Within ML-r2SCAN+rVV10 with HSE06 band edges, P42/mnm GeO2(110) on Amm2 KNbO3(010), fit 2 is found to have a valence band step from the substrate to the film of 0.23 eV. Within ML-r2SCAN+rVV10 with HSE06 band edges, a PtO₂ (110) [Pnnm]/Ba₃In₂O₆ (001) [I4/mmm] stack is found to have a valence band step from the substrate to the film of -0.28 eV.